Machine-learning estimates, not calculations

crystal	case	theory	migration barrier [eV]
3C-SiC	F_C–V_C pair, q = -1	surrogate r2SCAN	4.03